Approximate values from a learned model for materials that may not exist (not first-principles results):

formula; space group; functional; plasma energy ħω_p [eV]
LaMnNi2 intermetallic; P4/mmm, no. 123; ML-DFT-r2SCAN; 3.90
IrPd4Ag intermetallic; Pmmm, no. 47; ML-DFT-r2SCAN; 5.03
Ta3HfGe8 (tantalum hafnium germanide); Imm2, no. 44; ML-r2SCAN+rVV10; 3.55
Ba2CuMg7 intermetallic; P-4m2, no. 115; ML-DFT-r2SCAN; 3.94
Pd9Cu2Au intermetallic; P4/mmm, no. 123; ML-DFT-r2SCAN; 5.69
ZnFePd2Pt2 intermetallic; P4mm, no. 99; ML-DFT-r2SCAN; 5.41
ScZrMo2Ge3; Cm; ML-DFT-r2SCAN; 2.35
AcMgNiZn2 intermetallic; Imm2, no. 44; ML-DFT-r2SCAN; 4.95